Sr₃Ge₁₀ [No. 166] was studied in ML-r²SCAN+rVV10, where its estimated band gap Eg equals 0.00 eV.
Within ML-r2SCAN meta-GGA, AuPtNi₂Zr [No. 1] is found to have an estimated band gap Eg of 0.00 eV.
The (105) surface of GdCo2B2C [I4/mmm] was studied in ML-r2SCAN meta-GGA, where its γ_surf equals 2.03 J/m2.
Within ML-r²SCAN+U, Zn₂Sr₃O₅ [No. 71] is found to have a mh* of 1.30 m₀.
In0.0625Al0.9375P/GaAs0.5625P0.4375 on GaAs(001) was studied in ML-HSE06 with spin–orbit coupling (remark: this method failed a lab check), where its valence-band edge of In₀.₀₆₂₅Al₀.₉₃₇₅P above that of GaAs₀.₅₆₂₅P₀.₄₃₇₅ equals -0.75 eV.
Within ML-r²SCAN+rVV10, Ge₃H₄CsN₇O [No. 4] is found to have a mh* of 7.0 m₀.
Within ML-r2SCAN meta-GGA, amorphous zirconium tin magnesium oxide (Zr₀.₄₈Sn₀.₄Mg₀.₁₂O₁.₈₈) (remark: a learned potential made the glass) is found to have a static k value of 17.9.
amorphous Ho0.6Ga0.4O1.5 on Si was studied in ML-r²SCAN with hybrid band edges (remark: a learned potential made the glass; this method failed a lab check; 4f levels left out), where its conduction-band edge of Ho₀.₆Ga₀.₄O₁.₅ above that of Si equals 0.96 eV.
the CsN₃H₈(4 0 1) surface [No. 20] (from the bulk band edges) was studied in ML-r²SCAN+rVV10, where its VBM depth below vacuum equals 3.68 eV.
Within ML-r2SCAN meta-GGA, Rh₅HfSc₂Si₂ [No. 127] is found to have a ΔEf of -1.07 eV per atom.
Within ML-r2SCAN meta-GGA, ScAg4 on ZnO(0001) is found to have a specific interface energy γi of -1.72 J/m2.
AlGaAs₂(110) with a La₂Sb overlayer was studied in ML-r2SCAN meta-GGA, where its specific interface energy γi equals -0.98 J/m2.